Estimates for ideal, clean interfaces

Q: What does estimated r2SCAN+rVV10 give for cubic GaAs(110) grown on cubic Ba₂MgWO₆(100)?
A: The work of separation is 0.64 J/m2.

Task: estimate the estimated r2SCAN+rVV10 result for orthorhombic IrGe(011) grown on trigonal Ti₂O(011̄1).
Answer: work of separation 3.29 J/m2

Task: estimate the estimated r2SCAN+rVV10 result for rhombohedral Ti₈C₅(011̄2) grown on tetragonal TiAlN₂(110) [rock salt (100)].
Answer: work of separation 4.29 J/m2

Task: estimate the estimated r2SCAN+rVV10 result for cubic AuZn(110) grown on bcc Cs(100).
Answer: work of separation 1.05 J/m2

Task: estimate the estimated r2SCAN+rVV10 result for Ba(110) on a CrB-type NbB(111) substrate (remark: this method has passed no lab check, and failed one on pairs that react).
Answer: work of separation 1.88 J/m2

Task: estimate the estimated r2SCAN+rVV10 result for Pd(001) on an aluminium diboride-type MgB₂(101̄1) substrate (remark: this method has passed no lab check, and failed one on pairs that react).
Answer: work of separation 3.86 J/m2

Q: What does estimated r2SCAN+rVV10 give for tetragonal ZrS(001) grown on L-Mg₂NF(001) (remark: this method failed a lab check: work of separation)?
A: The work of separation is 0.65 J/m2.

Q: What does estimated r2SCAN+rVV10 give for TiAl(101) on a fluorite-type SrF₂(110) substrate (remark: this method failed a lab check: a work of adhesion's change between two substrates)?
A: The work of separation is 0.65 J/m2.